## monoclinic ordered Hf$_{0.75}$Ti$_{0.25}$O$_2$ in C2/m, no. 12
ML-r2SCAN+rVV10 shifted to the HSE06 gap results
Δn (long-wavelength limit): 0.122

## orthorhombic ordered Sn$_{0.5}$Ge$_{0.5}$F$_2$ in Cmmm, no. 65
ML-r2SCAN+U shifted to the HSE06 gap results
n (E ∥ c, λ = 589 nm): 1.90

## tetragonal YIrPtGe$_2$ in I$\bar{4}$m2, no. 119
ML-DFT (r2SCAN) results
reflectivity for light of wavelength 450 nm: 42.0 %

## orthorhombic LiTlNpS$_3$ in Cmcm, no. 63, at a temperature of 300 K
ML-DFT (r2SCAN) results
phonon frequency below which 50% of the heat is carried: 52.9 cm^-1

## tetragonal Ni$_4$CoAl$_5$ in P4/mmm, no. 123
ML-DFT (r2SCAN) results
ε$_2$ at 2 eV excluding the intraband (Drude) term: 7.9

## orthorhombic CuSn in Pnma, no. 62
ML-DFT (r2SCAN) results
vibrational free energy F$_{vib}$ at T = 200 K: -9.6 meV atom⁻¹

## orthorhombic BeGe$_4$O$_9$ in Ccc2, no. 37
ML-DFT (r2SCAN) results
E$_{coh}$ per atom: 5.10 eV per atom

## monoclinic Ba$_4$Ra$_2$Sr$_6$In$_2$Te$_{17}$ in C2/m, no. 12
ML-r2SCAN+rVV10 results
longitudinal acoustic velocity: 3.12 km s⁻¹

## hexagonal VMoSiC in P$\bar{6}$m2, no. 187
ML-DFT (r2SCAN) results
electrical resistivity times electron MFP: 11.3 ×10⁻¹⁶ Ω m²

## Ca2I3Br in C2/m, at 300 K
ML-r2SCAN+rVV10 results
median lifetime of the phonons responsible for heat conduction: 12.9 ps

## monoclinic LaRhSb$_2$ in C2/c, no. 15
ML-r2SCAN+rVV10 results
volume-normalised absorption cross-section of a small spherical particle in water over 400–700 nm: 15.4 μm²/μm³

## tetragonal Zn$_8$Ga in I4/mmm, no. 139
ML-DFT (r2SCAN) results
solar energy absorption of an opaque layer: 9.5 %

## Gd4Zr3O12 in P-1, at 300 K
ML-DFT (r2SCAN) results
wave-like tunneling share of κ$_L$ in percent: 9.6

## tetragonal barium thioaluminate (BaAl$_2$S$_4$) in P4/nbm, no. 125
ML-r2SCAN+rVV10 results
K: 36 GPa

## Sr3Si9B36C in R3m, at 300 K
ML-DFT (r2SCAN) results
median group velocity of heat-carrying phonons: 5.91 km s⁻¹

## Sc2Co5Zn5 in Pmmm
ML-DFT (r2SCAN) results
current spin polarization: 56 %